Surrogate-model predictions

Task: estimate the ML-estimated HSE06 result for one S atom in place of a host Sb atom with one S atom in place of a host Sb atom as its nearest neighbour in cubic GaSb (remark: shallow levels aren't counted).
Answer: thermodynamic +2/0 level above the valence band 0.45 eV

Task: estimate the surrogate HSE06 result for an As atom occupying an O site paired with a Zn_Y substitution in bixbyite Y2O3 (remark: shallow levels aren't counted).
Answer: transition level above valence band (+2/+1) 2.44 eV

Task: estimate the estimated HSE06 result for Ca at a site normally held by Mg directly beside an empty O lattice site in MgO (Fm-3m) (remark: shallow levels aren't counted).
Answer: position of the +2/+1 level above the VBM 2.56 eV

Task: estimate the ML-estimated HSE06 result for a nearest-neighbor pair of Sr replacing a Hf atom and S replacing an O atom in Hf0.5Zr0.5O2 in hafnia's polar orthorhombic form, with Hf and Zr in alternate (001) planes (remark: shallow levels aren't counted).
Answer: transition level for 0/-2 relative to the VBM 2.56 eV

Task: estimate the ML-HSE06 result for Li at a site normally held by Al and a single Zn atom replacing Al on neighbouring sites in α-Al2O3 (remark: shallow levels aren't counted).
Answer: location of ε(-2/-3) above the valence band edge 2.34 eV

Task: estimate the surrogate HSE06 result for substitutional Mg on the Si site immediately neighbouring a vacancy left by a missing Si atom in α-quartz SiO2 (remark: shallow levels aren't counted).
Answer: transition level above valence band (-1/-2) 3.7 eV

Q: What does estimated HSE06 give for one Na atom in place of a host Cu atom and As substituting for O on neighbouring sites in cuprite Cu2O (remark: shallow levels aren't counted)?
A: The transition level above valence band (+2/+1) is 0.25 eV.

Q: What does ML-estimated HSE06 give for Nb on Zr's site next to interstitial N in baddeleyite (ZrO2) (remark: shallow levels aren't counted)?
A: The -2/-3 thermodynamic level (from VBM) is 4.93 eV.

Q: What does estimated HSE06 give for Ca on La's site next to Sr on La's site in hexagonal La2O3 (remark: shallow levels aren't counted)?
A: The 0/-2 level, VBM-referenced is 0.92 eV.

Task: estimate the estimated HSE06 result for the nearest-neighbour pair of an interstitial F atom and the Na_i defect in SiGe, ordered as zinc blende (the real alloy is random) (remark: shallow levels aren't counted).
Answer: E(+2/0) − E_VBM 0.07 eV

Task: estimate the ML-predicted HSE06 result for Ba on Si's site next to interstitial N in hafnon, HfSiO4 (remark: shallow levels aren't counted).
Answer: transition level for +1/0 relative to the VBM 2.12 eV

Q: What does ML-predicted HSE06 give for Li on the B site paired with Ti on the B site in h-BN (P63/mmc) (remark: shallow levels aren't counted)?
A: The transition level above valence band (-1/-2) is 4.77 eV.